| formula | symmetry | theory | predicted energy gap [eV] |
|---|---|---|---|
| CuHgSe<sub>2</sub> | I-42d | ML-r2SCAN meta-GGA | 0.00 |
| MgBi<sub>3</sub>S<sub>6</sub> | P-6m2 | ML-r2SCAN+rVV10 | 0.00 |